Machine-learning estimates, not calculations

ML-estimated HSE06 run on alpha-quartz SiO2 (P3221), Br at a site normally held by O and the Al_Si substitutional defect side by side (remark: shallow levels aren't counted) finished: ε(+2/+1) referenced to the valence band edge = 0.17 eV
ML-estimated HSE06 run on α-Al2O3, Cu substituting for Al as a nearest neighbour of substitutional Mn on the Al site (remark: shallow levels aren't counted) finished: ε(0/-1) referenced to the valence band edge = 2.59 eV
estimated HSE06 run on 4H-SiC, Be_i defect directly beside Ga on the C sublattice (remark: shallow levels aren't counted) finished: +2/+1 charge-state transition energy above the VBM = 0.17 eV
surrogate HSE06 run on diamond cubic Si, interstitial Cl and the Ag_Si substitutional defect on neighbouring sites (remark: shallow levels aren't counted) finished: 0/-1 level, VBM-referenced = 0.9 eV
estimated HSE06 run on zircon (ZrSiO4), F_i-K_i pair (remark: shallow levels aren't counted) finished: ε(+2/+1) above the valence band maximum = 0.23 eV
surrogate HSE06 run on tetragonal SrTiO3, single Be atom replacing Ti next to Na at a site normally held by Sr (remark: shallow levels aren't counted) finished: thermodynamic -1/-3 level above the valence band = 0.98 eV
surrogate HSE06 run on zinc-blende GaAs, P_Ga-Na_i pair (remark: shallow levels aren't counted) finished: transition level for +3/+1 relative to the VBM = 0.32 eV
ML-HSE06 run on β-Ga2O3, single Ba atom replacing Ga next to substitutional Al on the Ga site (remark: shallow levels aren't counted) finished: position of the +1/0 level above the VBM = 0.97 eV
estimated HSE06 run on cubic BN, nearest-neighbour pair of O substituting for N and substitutional Y on the B site (remark: shallow levels aren't counted) finished: transition level above valence band (+1/0) = 4.81 eV
ML-HSE06 run on diamond-cubic Ge (Fd-3m), P_Ge-Li_i complex (remark: shallow levels aren't counted) finished: transition level above valence band (+2/0) = 0.55 eV
surrogate HSE06 run on MgO (Fm-3m), nearest-neighbour configuration of Ga occupying one Mg site and a single Cl interstitial (remark: shallow levels aren't counted) finished: +1/0 level relative to the VBM = 3.75 eV
ML-HSE06 run on alpha-quartz GeO2, extra F atom between lattice sites in the first coordination shell of a single Ba atom replacing Ge (remark: shallow levels aren't counted) finished: (0/-1) level measured from the valence band maximum = 1.93 eV
surrogate HSE06 run on monoclinic ZrO2, Be interstitial immediately neighbouring Ga occupying one O site (remark: shallow levels aren't counted) finished: transition level above valence band (0/-2) = 4.73 eV
surrogate HSE06 run on monoclinic HfO2 (P21/c), interstitial O atom immediately neighbouring a single Na atom replacing Hf (remark: shallow levels aren't counted) finished: +1/0 charge-state transition energy above the VBM = 1.03 eV
ML-predicted HSE06 run on β-Si3N4, substitutional Na on the Si site and the Li-on-Si substitution on neighbouring sites (remark: shallow levels aren't counted) finished: thermodynamic -5/-6 level above the valence band = 3.8 eV
ML-predicted HSE06 run on A-type La2O3, extra, interstitial Mn atom beside C at a La site (remark: shallow levels aren't counted) finished: (0/-2) level measured from the valence band maximum = 3.76 eV
surrogate HSE06 run on crystalline InGaZnO4, with Ga and Zn ordered in rows, 1NN complex of substitutional Be on the Ga site with the Mg_Zn substitutional defect (remark: shallow levels aren't counted) finished: +1/0 thermodynamic level (from VBM) = 0.24 eV
ML-HSE06 run on Cu2O (Pn-3m), sodium replacing a copper atom paired with silicon replacing a copper atom (remark: shallow levels aren't counted) finished: energy of the 0/-1 transition above the valence band top = 1.87 eV
surrogate HSE06 run on cubic In2O3, complex of cadmium at an indium site and titanium substituting for indium (remark: shallow levels aren't counted) finished: ε(+1/0) − E_V = 0.47 eV
surrogate HSE06 run on bulk 2H-MoS2, Nb on Mo's site next to Re on Mo's site (remark: shallow levels aren't counted) finished: energy of the 0/-1 transition above the valence band top = 1.42 eV
ML-predicted HSE06 run on wurtzite AlN, single Fe atom replacing Al in the first coordination shell of one Ga atom in place of a host Al atom (remark: shallow levels aren't counted) finished: ε(0/-1) − E_V = 3.39 eV
ML-predicted HSE06 run on zinc-blende BAs, vacancy left by a missing As atom next to a single W atom replacing B (remark: shallow levels aren't counted) finished: location of ε(+1/0) above the valence band edge = 0.97 eV
estimated HSE06 run on anatase (TiO2), nearest-neighbour pair of Ta substituting for Ti and an interstitial C atom (remark: shallow levels aren't counted) finished: E(+3/+2) − E_VBM = 3.26 eV
estimated HSE06 run on C (Fd-3m), scandium replacing a carbon atom paired with a carbon atom at an interstitial site (remark: shallow levels aren't counted) finished: thermodynamic 0/-1 level above the valence band = 2.94 eV
ML-HSE06 run on cubic GaP, In-on-Ga substitution immediately neighbouring Cl at a site normally held by P (remark: shallow levels aren't counted) finished: location of ε(+2/+1) above the valence band edge = 1.31 eV
surrogate HSE06 run on zinc-blende GaSb (F-43m), Mn atom at an interstitial site beside substitutional As on the Ga sublattice (remark: shallow levels aren't counted) finished: +1/0 level, VBM-referenced = 0.52 eV
estimated HSE06 run on zinc-blende AlAs, F at a site normally held by As paired with F at an interstitial site at nearest-neighbour distance (remark: shallow levels aren't counted) finished: +1/-1 level, VBM-referenced = 1.61 eV
estimated HSE06 run on rutile SnO2, nearest-neighbor pair of a Cu_i interstitial and phosphorus replacing a tin atom (remark: shallow levels aren't counted) finished: (+2/0) level measured from the valence band maximum = 2.78 eV